Estimated by a model fitted to DFT

ZnAl2Se4 (100) [I-4] grown on La4Ti3O12 (10-14) [R-3] by ML-estimated r²SCAN+rVV10 => work of separation 0.87 J/m^2
Nb5Te4 (100) [I4/m] grown on NdCd (110) [Pm-3m] by ML-estimated r²SCAN+rVV10 => work of separation 1.09 J/m^2